Rough figures, taken from calculations and perturbed at random

Calculations on a gallium atom occupying a magnesium lattice site complexed with a scandium atom occupying a magnesium lattice site (Ga<sub>Mg</sub>–Sc<sub>Mg</sub>) in magnesia (MgO) (Fm-3m) with approximate hybrid DFT (HSE06) yield a binding energy (neutral pair from neutral constituents, positive means attraction) of 0.79 eV.

With approximate hybrid DFT (HSE06), we obtain for a zinc atom occupying a tin lattice site complexed with a zinc atom occupying a tin lattice site (Zn<sub>Sn</sub>–Zn<sub>Sn</sub>) in rutile stannic oxide (P4<sub>2</sub>/mnm) (remark: the host may rearrange around Zn_Sn–Zn_Sn(0)) a binding energy (neutral pair from neutral constituents, positive means attraction) of 1.92 eV.

With approximate hybrid DFT (HSE06), we obtain for Hf on In's site next to interstitial F in bixbyite In2O3 (Ia-3) (remark: Hf_In–F_i can rearrange into a lower defect; F_i can rearrange into a lower defect) a binding energy (neutral pair from neutral constituents, positive means attraction) of 2.95 eV.

With approximate hybrid DFT (HSE06), we obtain for Si on Ga's site next to Zn on Ga's site in wurtzite GaN (P63mc) a binding energy (E<sub>F</sub> at the VBM, positive means attraction) of 0.48 eV.

Calculations on As on Ge's site next to N on O's site in rutile GeO2 (P42/mnm) with approximate hybrid DFT (HSE06) yield a binding energy (As<sub>Ge</sub><sup>•</sup> + N<sub>O</sub><sup>×</sup> → (As<sub>Ge</sub>-N<sub>O</sub>)<sup>•</sup>, positive means attraction) of 0.49 eV.

Calculations on P on Ge's site next to interstitial H in zinc-blende SiGe (F-43m) (an ordered alloy) with approximate hybrid DFT (HSE06) yield a binding energy (neutral pair from neutral constituents, positive means attraction) of 1.96 eV.

With approximate hybrid DFT (HSE06), we obtain for a silicon atom occupying a gallium lattice site complexed with a gallium monovacancy (Si<sub>Ga</sub>–V<sub>Ga</sub>) in CuAu-type InGaAs<sub>2</sub> (ordered mixed crystal) (remark: Si_Ga–v_Ga can rearrange into a lower defect; v_Ga can rearrange into a lower defect) a binding energy (Si<sub>Ga</sub><sup>•</sup> + V<sub>Ga</sub>′′ → (Si<sub>Ga</sub>-V<sub>Ga</sub>)′, positive means attraction) of 0.43 eV.

Calculations on a hafnium atom occupying a gallium lattice site complexed with a silicon atom occupying a gallium lattice site (Hf<sub>Ga</sub>–Si<sub>Ga</sub>) in monoclinic gallia with approximate hybrid DFT (HSE06) yield a binding energy (Hf<sub>Ga</sub><sup>•</sup> + Si<sub>Ga</sub><sup>•</sup> → (Hf<sub>Ga</sub>-Si<sub>Ga</sub>)<sup>••</sup>, positive means attraction) of 0.16 eV.

With approximate hybrid DFT (HSE06), we obtain for a gallium atom occupying a hafnium lattice site complexed with an yttrium atom occupying a zirconium lattice site (Ga<sub>Hf</sub>–Y<sub>Zr</sub>) in HZO (HfZrO<sub>4</sub>) (Pc) (ordered mixed crystal) a binding energy (Ga<sub>Hf</sub><sup>×</sup> + Y<sub>Zr</sub><sup>×</sup> → (Ga<sub>Hf</sub>-Y<sub>Zr</sub>)<sup>×</sup>, positive means attraction) of 1.2 eV.

With approximate hybrid DFT (HSE06), we obtain for substitutional zinc complexed with substitutional zinc (Zn<sub>Si</sub>–Zn<sub>Si</sub>) in c-silicon a binding energy (Zn<sub>Si</sub>′ + Zn<sub>Si</sub><sup>×</sup> → (Zn<sub>Si</sub>-Zn<sub>Si</sub>)′, positive means attraction) of 1.41 eV.

With approximate hybrid DFT (HSE06), we obtain for an aluminum atom occupying a hafnium lattice site complexed with a nitrogen atom occupying an oxygen lattice site (Al<sub>Hf</sub>–N<sub>O</sub>) in polar orthorhombic hafnium dioxide (Pca2<sub>1</sub>) a binding energy (neutral pair from neutral constituents, positive means attraction) of 1.18 eV.

Calculations on an oxygen self-interstitial complexed with an oxygen self-interstitial (O<sub>i</sub>–O<sub>i</sub>) in alpha-quartz silicon dioxide (P3<sub>2</sub>21) with approximate hybrid DFT (HSE06) (remark: O_i–O_i(-3) is lower with its parts further apart; O_i–O_i(-3) may not be converged) yield a binding energy (E<sub>F</sub> at the CBM, positive means attraction) of -5.07 eV.